compound, space group, case, functional, remark, result
Cd4Nb3O10Sr2, No. 65, -, ML-r2SCAN+rVV10, -, energy of formation -2.36 eV/atom
AlGaN2(0001)/MnSi interface, -, -, ML-r2SCAN with HSE06 band edges, this method failed a lab check, electron barrier 1.64 eV
Se2TeY2, No. 71, "(001) surface, from the bulk band edges", ML-DFT-HSE06, -, ionization energy 6.27 eV
orthorhombic NiSi(001)/C15 YPt2(100), -, -, ML-r2SCAN+rVV10, this method failed a lab check, work of separation 3.47 J/m²
BiIn2Li2P, No. 8, -, ML-r2SCAN+rVV10, -, shear modulus 22.0 GPa
Zn0.4375Cd0.5625Te/Al0.25Ga0.75As interface (substrate: Ge(110)), -, -, ML-HSE06 + spin-orbit coupling, this method failed a lab check, hole barrier from the first layer into the second 0.65 eV
F6LuNd, No. 26, -, ML-DFT-r2SCAN, -, mean electron mass 3.1 m_e
Zr2SiPdS2, P-4m2, -, ML-DFT-r2SCAN, -, estimated band gap 0.00 eV
a-HfO2-MgO-Al2O3 (molar ratio 73.3:22:4.7), -, -, ML-r2SCAN with HSE06's shift, a learned potential made the glass; this method failed a lab check, estimated Tauc gap 5.60 eV
cubic SnTe(110)/rock-salt LuN(100) heterointerface, -, -, ML-r2SCAN+rVV10 with HSE06 band edges, -, valence offset (film less substrate) 0.71 eV
Ba5Mg6O15Zn4, No. 67, "interstitial Mg, growth conditions most conducive to defect formation", ML-r2SCAN with HSE06 band edges, further charges may be stable, formation energy with Fermi level in mid gap 2.48 eV
a-HfO2-Ta2O5-Al2O3 (molar ratio 82.4:14.7:2.9), -, -, ML-r2SCAN with HSE06's shift, a learned potential made the glass; this method failed a lab check, estimated Tauc gap 4.97 eV